ZnWO₄(010) with a rhombohedral GeTe(11-20) overlayer | ML-r2SCAN+rVV10 with HSE06 band edges | valence offset (film less substrate) 3.36 eV
Nd₇O₁₄P₂SeTl₇ (#166) | ML-r2SCAN+rVV10 | hole mass 1.26 m_e
AgI₆IrRb₂ (#198) | ML-r2SCAN+rVV10 | mean electron mass 0.90 electron masses
Y2Mn3Mg9 (Cmcm) | ML-r2SCAN | shear modulus 28.2 GPa
Ta4Mo3Tc (R-3m), (21-37) surface | ML-r2SCAN | surface energy 3.28 J/m²
Li5Zr10Zn3Ir6Au12 (P3m1) | ML-r2SCAN | bulk modulus 141 GPa
nickel containing dissolved chromium at 400 kelvin | ML-r2SCAN | free energy of segregation to grain boundaries -0.20 eV
B₄NbTa₂W (#38) | ML-r2SCAN | plasma frequency 5.36 eV
RbBaBeVO5 (P21/c) | ML-r2SCAN | hole mass 7.3 m_e
film of crystalline MoNi on a-HfO₂, interfacial oxygen 4.5 nm⁻² | ML-r2SCAN (remark: a learned potential made the glass; this method failed a lab check) | effective work function 4.71 eV
amorphous Lu50Ti34B16 oxide | ML-r2SCAN+rVV10 (remark: a learned potential made the glass) | density 6.64 g/cm³
LiCaH3 (Pm-3m) | ML-r2SCAN | mean electron mass 0.43 electron masses
non-crystalline B₁₇.₉Lu₁₁.₁Zr₉.₂O₆₁.₈ | ML-r2SCAN (remark: a learned potential made the glass) | static dielectric constant 11.5
AlCd₂LiS₄ (#82) | ML-r2SCAN | mean electron mass 0.272 electron masses
B₁₂La₂Pt₁₀Zn₇ (#62) | ML-PBEsol | resistivity at 300 K 56 μΩ cm
Rh₆ZnZr₅ (#71) | ML-r2SCAN | plasma frequency 3.72 eV
amorphous cobalt-niobium-tantalum (48 at.% Co, 30 at.% Nb and 22 at.% Ta) | ML-r2SCAN (remark: a learned potential made the glass) | formation energy 0.06 eV/atom
BiCd₂O₆P(010) surface (#36), from the bulk band edges | ML-HSE06 | ionization potential 7.57 eV
non-crystalline antimony-phosphorus-sulfur (7 at.% Sb, 12 at.% P and 81 at.% S) | ML-r2SCAN (remark: a learned potential made the glass) | static dielectric constant 7.41
Ga₂O₇Si₂ (#2) | an ML model of an optimally tuned hybrid | estimated band gap 7.36 eV
Hg₃Mg₈PbS₁₂ (#2) | ML-r2SCAN and PBEsol+U | electronic permittivity 6.02
Ga₂K₄O₇(20-1) surface (#5) | ML-r2SCAN | ionization potential 3.64 eV
Pm-3m CoGa(110) on Fm-3m Au(111) | ML-r2SCAN+rVV10 (remark: this method failed a lab check) | work of separation 2.64 J/m²
film of CaCN₂(01-12) on Bi₂O₃(010) | ML-r2SCAN+rVV10 (remark: this method failed a lab check) | work of separation 0.52 J/m²